{"formula": "MgZnS2", "sg": "F-43m", "case": "Mg migration by the vacancy mechanism, charge: 2, path: the easiest", "xc": "ML-r2SCAN on a learned potential's paths", "activation energy for migration [eV]": 0.8}